Estimated by a model fitted to DFT

With ML-predicted r2SCAN+rVV10, we obtain for Im-3m Cr(111) on R-3m PdCoO2(01-12) a work per unit area to separate the interface into two free surfaces of 3.4 J/m^2.

Calculations on Ca2Sn(001) covered by rhombohedral GeTe(11-20) with ML-predicted r2SCAN+rVV10 yield a work per unit area to separate the interface into two free surfaces of 1.2 J/m^2.